Estimated by a model fitted to DFT

Formula	Method	Remark	Work of separation [J/m²]
P42/mnm MoO2(001) on Pnnm CuSe2(010)	estimated r²SCAN+rVV10	-	1.01
cubic SrTl(111) with a cubic MgCu$_{2}$(111) overlayer	estimated r²SCAN+rVV10	-	1.86
K(110) coating on rock salt-type NaCl(110)	estimated r²SCAN+rVV10	this method failed a lab check: a work of adhesion's change between two substrates	0.36
SnSe(100) [Pnma] with a rhombohedral RbLuO$_{2}$(10$\bar{1}$4) overlayer	estimated r²SCAN+rVV10	-	0.52
cubic V$_{3}$Sn(110) with a tetragonal MoO$_{2}$(100) overlayer	estimated r²SCAN+rVV10	-	4.18
cubic TmIn$_{3}$(110) with a cubic NbN(100) overlayer	estimated r²SCAN+rVV10	-	1.63
cubic Ni(110) with a hexagonal AlTi$_{4}$N$_{3}$(0001) overlayer	estimated r²SCAN+rVV10	-	5.65
monoclinic BaTi$_{2}$O$_{5}$(001) with a hexagonal Cd(0001) overlayer	estimated r²SCAN+rVV10	this method failed a lab check: work of separation	0.43
tetragonal SrGa$_{4}$(112) with a hexagonal Nb$_{5}$N$_{6}$(0001) overlayer	estimated r²SCAN+rVV10	-	1.91
orthorhombic Ca$_{2}$SiO$_{4}$(110) with a hexagonal NbGe$_{2}$(10$\bar{1}$0) overlayer	estimated r²SCAN+rVV10	this method failed a lab check: work of separation	0.98
tetragonal Ta$_{2}$B(001) with an orthorhombic ZrGe$_{2}$(010) overlayer	estimated r²SCAN+rVV10	-	4.73
Pb(001) coating on GeO$_{2}$(101) (rutile type)	estimated r²SCAN+rVV10	this method failed a lab check: a work of adhesion's change between two substrates	0.7
Re(0001) coating on Zr-ended orthorhombic perovskite-type CaZrO$_{3}$(010)	estimated r²SCAN+rVV10	this method failed a lab check: a work of adhesion's change between two substrates	1.58
Ce(111) on C-ended Ti3AlC(001) (antiperovskite structure)	estimated r²SCAN+rVV10	this method has passed no lab check, and failed one on pairs that react	2.72
rhombohedral NiCl$_{2}$(0001) with a cubic HoHg(111) overlayer	estimated r²SCAN+rVV10	this method failed a lab check: work of separation	1.1
tetragonal WSi$_{2}$(101) with a cubic PmPo(100) overlayer	estimated r²SCAN+rVV10	-	1.59